the WSi$_{2}$(110)–ML MoTe$_{2}$ interface was studied in ML-r2SCAN+rVV10 with HSE06 band edges (remark: this method failed a lab check), where its electron barrier equals 0.55 eV.

Within ML-r2SCAN+rVV10 with HSE06 band edges, the TaC(100)–ML ZrSe$_{3}$ interface (remark: this method failed a lab check) is found to have an electron barrier of 0.37 eV.

the MoSi$_{2}$(110)–ML GaTe interface was studied in ML-r2SCAN+rVV10 with HSE06 band edges (remark: this method failed a lab check), where its electron barrier equals 0.49 eV.

the AuAl$_{2}$(111)–ML MoSSe (S side down) interface was studied in ML-r2SCAN+rVV10 with HSE06 band edges (remark: this method failed a lab check), where its electron barrier equals 0.38 eV.

Within ML-r2SCAN+rVV10 with HSE06 band edges, monolayer BiOBr on HfSiS (remark: this method failed a lab check) is found to have an electron barrier of -0.07 eV.

monolayer BiOCl on 1T-TaSe2 was studied in ML-r2SCAN+rVV10 with HSE06 band edges (remark: this method failed a lab check), where its electron barrier equals 0.37 eV.

the Pb(111)–ML PbI$_{2}$ interface was studied in ML-r2SCAN+rVV10 with HSE06 band edges (remark: this method failed a lab check), where its electron barrier equals -0.30 eV.

the Mo(110)–ML MoS$_{2}$ interface was studied in ML-r2SCAN+rVV10 with HSE06 band edges (remark: this method failed a lab check), where its electron barrier equals 0.75 eV.

Within ML-r2SCAN+rVV10 with HSE06 band edges, the PdBi$_{2}$–ML GeS interface (remark: this method failed a lab check) is found to have an electron barrier of 0.83 eV.

the Mg(10-10)–ML PtTe$_{2}$ interface was studied in ML-r2SCAN+rVV10 with HSE06 band edges (remark: this method failed a lab check), where its electron barrier equals 0.81 eV.

the Zn(0001)–ML TiS$_{3}$ interface was studied in ML-r2SCAN+rVV10 with HSE06 band edges (remark: this method failed a lab check), where its electron barrier equals 0.22 eV.

Within ML-r2SCAN+rVV10 with HSE06 band edges, monolayer PtS2 on VN(100) (remark: this method failed a lab check) is found to have an electron barrier of 0.65 eV.

Within ML-r2SCAN+rVV10 with HSE06 band edges, the CoSi$_{2}$(111)–ML PdSe$_{2}$ interface (remark: this method failed a lab check) is found to have an electron barrier of 1.02 eV.

Within ML-r2SCAN+rVV10 with HSE06 band edges, the Cu$_{3}$Au(111)–ML BiOBr interface (remark: this method failed a lab check) is found to have an electron barrier of -0.33 eV.

monolayer α-In2Se3 (octahedral In down) on TiN(110) was studied in ML-r2SCAN+rVV10 with HSE06 band edges (remark: this method failed a lab check), where its electron barrier equals -0.15 eV.

Within ML-r2SCAN+rVV10 with HSE06 band edges, the PdBi$_{2}$–ML ZrSe$_{3}$ interface (remark: this method failed a lab check) is found to have an electron barrier of 0.41 eV.